an ML model of a learned potential predicts that glassy Si–Sb–Te (2 at.% Si, 6 at.% Sb and 92 at.% Te) has a dens. of 5.87 g/cm³.
ML-r2SCAN predicts that V₅SiN₂(013) surface (space group Immm, orthorhombic) has a γ_surf of 2.23 J/m².
ML-r2SCAN predicts that the (001) surface of La2Sb5 (space group P21/m) has a γ_surf of 0.57 J/m².
ML-r2SCAN+rVV10 with HSE06 band edges gives PtIn₂(110) on top of InGaSb₂(100) [zincblende (110)] (remark: this method failed a lab check) an electron barrier height of 0.03 eV.